Output of a DFT surrogate for real and hypothetical materials (not calculations):

With ML-r²SCAN, we obtain for amorphous Ta–Si–Y–O (14 at.% Ta, 13.3 at.% Si, 4.4 at.% Y and 68.3 at.% O) (remark: a learned potential made the glass) an energy of formation of -3.05 eV per atom. Calculations on amorphous La63Si25Ti12 oxynitride with 8% N with ML-r²SCAN (remark: a learned potential made the glass) yield an energy of formation of -3.30 eV per atom. With ML-r²SCAN+D3, we obtain for amorphous GaAlSbSe (atomic ratio Ga:Al:Sb:Se = 19:6:33:42) (remark: a learned potential made the glass) an energy of formation of -0.35 eV per atom. Calculations on amorphous Si–La–Mg–Sc–O (15.1 at.% Si, 10.5 at.% La, 8.9 at.% Mg, 4.3 at.% Sc and 61.2 at.% O) with ML-r²SCAN (remark: a learned potential made the glass) yield an energy of formation of -3.28 eV per atom. Calculations on amorphous Si–Ta–Ti–Al–O (14.2 at.% Si, 10.3 at.% Ta, 3.9 at.% Ti, 3.9 at.% Al and 67.7 at.% O) with ML-r²SCAN (remark: a learned potential made the glass) yield an energy of formation of -2.95 eV per atom. With ML-r²SCAN+D3, we obtain for amorphous GaSiTe (atomic ratio Ga:Si:Te = 18:21:61) (remark: a learned potential made the glass) an energy of formation of -0.11 eV per atom. With ML-r²SCAN+D3, we obtain for amorphous GeSiTeSe (atomic ratio Ge:Si:Te:Se = 19:22:30:29) (remark: a learned potential made the glass) an energy of formation of -0.10 eV per atom. Calculations on amorphous Al–Mg–Ta–Si–O (16.7 at.% Al, 9.1 at.% Mg, 7.2 at.% Ta, 4.9 at.% Si and 62 at.% O) with ML-r²SCAN (remark: a learned potential made the glass) yield an energy of formation of -3.02 eV per atom.